Properties predicted by machine learning (not simulated directly).

Calculations on cobalt containing dissolved bromine at 450 kelvin with ML-r2SCAN yield a Gibbs energy of GB segregation of -1.25 eV.
Calculations on gold containing dissolved niobium at 400 kelvin with ML-r2SCAN yield a Gibbs energy of GB segregation of -0.22 eV.
With ML-r2SCAN, we obtain for K in Pt at 400 K a Gibbs energy of GB segregation of -1.37 eV.
With ML-r2SCAN, we obtain for titanium containing dissolved gallium at 800 kelvin a Gibbs energy of GB segregation of -0.25 eV.
Calculations on Ba in Cu at 850 K with ML-r2SCAN yield a Gibbs energy of GB segregation of -2.26 eV.
With ML-r2SCAN, we obtain for copper containing dissolved beryllium at 500 kelvin a Gibbs energy of GB segregation of -0.41 eV.
Calculations on aluminum containing dissolved hafnium at 700 kelvin with ML-r2SCAN yield a Gibbs energy of GB segregation of -0.33 eV.
Calculations on S in hcp Co at 500 K with ML-r2SCAN yield a Gibbs energy of GB segregation of -0.98 eV.
With ML-r2SCAN, we obtain for Ge in Co at 550 K a Gibbs energy of GB segregation of -0.33 eV.
With ML-r2SCAN, we obtain for nickel containing dissolved tantalum at 500 kelvin a Gibbs energy of GB segregation of -0.52 eV.
With ML-r2SCAN, we obtain for titanium containing dissolved cadmium at 550 kelvin a Gibbs energy of GB segregation of -0.26 eV.
With ML-r2SCAN, we obtain for ruthenium containing dissolved lanthanum at 600 kelvin a Gibbs energy of GB segregation of -1.61 eV.
With ML-r2SCAN, we obtain for aluminum containing dissolved boron at 400 kelvin a Gibbs energy of GB segregation of -0.88 eV.
Calculations on iridium containing dissolved iodine at 650 kelvin with ML-r2SCAN yield a Gibbs energy of GB segregation of -1.79 eV.
Calculations on P in Ti at 550 K with ML-r2SCAN yield a Gibbs energy of GB segregation of -0.68 eV.
With ML-r2SCAN, we obtain for copper containing dissolved gold at 400 kelvin a Gibbs energy of GB segregation of -0.34 eV.
Calculations on titanium containing dissolved copper at 750 kelvin with ML-r2SCAN yield a Gibbs energy of GB segregation of -0.41 eV.
Calculations on O in Au at 600 K with ML-r2SCAN yield a Gibbs energy of GB segregation of -0.37 eV.
Calculations on Pt in Co at 600 K with ML-r2SCAN yield a Gibbs energy of GB segregation of -0.31 eV.
Calculations on copper containing dissolved gold at 650 kelvin with ML-r2SCAN yield a Gibbs energy of GB segregation of -0.33 eV.
With ML-r2SCAN, we obtain for tantalum containing dissolved vanadium at 500 kelvin a Gibbs energy of GB segregation of -0.36 eV.
Calculations on Br in Cu at 500 K with ML-r2SCAN yield a Gibbs energy of GB segregation of -1.15 eV.
With ML-r2SCAN, we obtain for K in hcp Co at 550 K a Gibbs energy of GB segregation of -1.75 eV.
With ML-r2SCAN, we obtain for palladium containing dissolved fluorine at 750 kelvin a Gibbs energy of GB segregation of -0.68 eV.
Calculations on aluminum containing dissolved iodine at 800 kelvin with ML-r2SCAN yield a Gibbs energy of GB segregation of -1.76 eV.
Calculations on aluminum containing dissolved selenium at 900 kelvin with ML-r2SCAN yield a Gibbs energy of GB segregation of -0.87 eV.
Calculations on Fe in Mo at 700 K with ML-r2SCAN yield a Gibbs energy of GB segregation of -0.62 eV.
Calculations on copper containing dissolved tellurium at 800 kelvin with ML-r2SCAN yield a Gibbs energy of GB segregation of -0.92 eV.
With ML-r2SCAN, we obtain for silver containing dissolved magnesium at 550 kelvin a Gibbs energy of GB segregation of -0.14 eV.
With ML-r2SCAN, we obtain for silver containing dissolved oxygen at 700 kelvin a Gibbs energy of GB segregation of -0.34 eV.
Calculations on Ge-doped hcp-Co at 900 K with ML-r2SCAN yield a Gibbs energy of GB segregation of -0.28 eV.
Calculations on aluminum containing dissolved vanadium at 600 kelvin with ML-r2SCAN yield a Gibbs energy of GB segregation of -0.22 eV.